Crystal; Symmetry; Case; Method; Remark; Result
hexagonal Cu1 Er3 S7 Sn1; P63; antisite tin on the erbium sublattice, at the allowed chemical potentials that minimize its formation energy; ML-r2SCAN with HSE06 band edges; further charges may be stable; formation energy with the Fermi level at midgap 0.58 eV
Bi2 Ge1 S4; R-3m; Br_{i}; an ML model of the study of a defect (r2SCAN+rVV10, against HSE06's band edges); further charges may be stable; mid-gap defect formation energy in the most favourable chemical-potential limit 1.66 eV
Al1 As1 O4; P2_1/c; V_{Al}, under the most favorable growth conditions for the defect; ML-r2SCAN with HSE06 band edges; further charges may be stable; formation energy with the Fermi level at midgap 4.57 eV
Ag1 K3 O2; Ibam; K_{i}, under the most favorable growth conditions for the defect; ML-r2SCAN with HSE06 band edges; further charges may be stable; formation energy with the Fermi level at midgap 1.83 eV
Cd1 Cu1 Ga1 S3; Cm; Cd_{Cu}, under the most favorable growth conditions for the defect; ML-r2SCAN with HSE06 band edges; further charges may be stable; formation energy with the Fermi level at midgap 0.15 eV
Ba1 Mg1 O2; Cmcm; H_{i}, under the most favorable growth conditions for the defect; ML-r2SCAN with HSE06 band edges; further charges may be stable; formation energy with the Fermi level at midgap 0.79 eV
Cu2 Mg1 O2 S2 Si1; Fmm2; N_{O}, under the most favorable growth conditions for the defect; ML-r2SCAN with HSE06 band edges; further charges may be stable; formation energy with the Fermi level at midgap 1.31 eV
HfCoBi; F-43m; Bi on Co's site, in the growth that favours it most; ML-r2SCAN with HSE06 band edges; further charges may be stable; formation energy with the Fermi level at midgap 2.69 eV
CdBe4Te5; I-4m2; P on Te's site; an ML model of the study of a defect (r2SCAN+rVV10, against HSE06's band edges); further charges may be stable; mid-gap defect formation energy in the most favourable chemical-potential limit -0.09 eV
B2 Ba1 O7 Sb2; R32; Be_{B}, under the most favorable growth conditions for the defect; ML-r2SCAN with HSE06 band edges; further charges may be stable; formation energy with the Fermi level at midgap 1.06 eV
Au1 Br4 Ga1; P-42c; Se_{Br}; an ML model of the study of a defect (r2SCAN+rVV10, against HSE06's band edges); further charges may be stable; mid-gap defect formation energy in the most favourable chemical-potential limit 0.99 eV
high-temperature monoclinic BiPO4; -; Te_{Bi}, under the most favorable growth conditions for the defect; ML-r2SCAN with HSE06 band edges; further charges may be stable; formation energy with the Fermi level at midgap 0.85 eV
Cu1 K1 S1; Pnma; Mn_{Cu}, under the most favorable growth conditions for the defect; ML-r2SCAN+rVV10 with HSE06 band edges; further charges may be stable; formation energy with the Fermi level at midgap 1.88 eV
polar orthorhombic ZrO2; -; H_{i}; an ML model of the study of a defect (r2SCAN, against HSE06's band edges, with one trapped carrier's self-interaction removed); further charges may be stable; mid-gap defect formation energy in the most favourable chemical-potential limit 0.97 eV
N8 Si6 Sr1; Imm2; O_{N}, under the most favorable growth conditions for the defect; ML-r2SCAN with HSE06 band edges; further charges may be stable; formation energy with the Fermi level at midgap 0.05 eV
ordered Ge0.5Si0.5As; Cm; Ge_{i}, under the most favorable growth conditions for the defect; ML-r2SCAN+rVV10 with HSE06 band edges; further charges may be stable; formation energy with the Fermi level at midgap 2.06 eV